Surrogate-model predictions

| compound | method | remark | work of separation [J/m²] |
|---|---|---|---|
| ZrPtGe(100) (Pnma)/HfW2(100) (Fd-3m) interface | ML-predicted r2SCAN+rVV10 | - | 4.09 |
| Pnma Co2Si(100) on P212121 BaGeO3(001) | ML-predicted r2SCAN+rVV10 | this method failed a lab check: work of separation | 1.31 |
| YZn(100) (Pm-3m)/V3Sn(100) (Pm-3n) interface | ML-predicted r2SCAN+rVV10 | - | 3.48 |
| R-3 ZnTiO3(0001) on F-43m BN(111)A | ML-predicted r2SCAN+rVV10 | - | 2.82 |